Compound, Symmetry, Case, Functional, WF [eV]
ScSi2 (scandium disilicide), I4/mmm, (1 1 0) facet, ML-DFT-PBEsol, 3.90